Rough figures, taken from calculations and perturbed at random

A complex of Ga at a Si site and Si on the C site in 4H-SiC (space group P63mc) was studied in approximate HSE06 (remark: Ga_Si–Si_C(+5) can rearrange into a lower defect; Ga_Si–Si_C(+5) may not be converged; Ga_Si–Si_C(+1) can rearrange into a lower defect; Ga_Si–Si_C can rearrange into a lower defect), where its thermodynamic +5/+1 level above the valence band equals 0.32 eV.